Output of a DFT surrogate:

Task: estimate the ML-r2SCAN+rVV10 result for LaAsTe3 (Pna21).
Answer: specific heat cv at 298 K 0.204 J g⁻¹ K⁻¹

Task: estimate the ML-r²SCAN result for Pt2SbTe2 (P6_3/mmc).
Answer: interband imaginary permittivity ε″ at 1.5 eV 26.1

Task: estimate the ML-r²SCAN result for Si7Sn16Ge4Te4Mo (P-4) (at 300 K).
Answer: lattice thermal conductivity at a grain size of 100 nm 2.45 W m-1 K-1

Task: estimate the ML-r²SCAN result for AgGaGeS4 (I-4) (at 300 K).
Answer: phonon frequency at which cumulative κ_lat reaches 90% of the total 79 1/cm